Estimates from a network trained on simulations for materials that may not exist

ML-r²SCAN predicts that the (010) surface of Ti2W3N5 (Ama2) has a vacuum work function of 4.28 eV.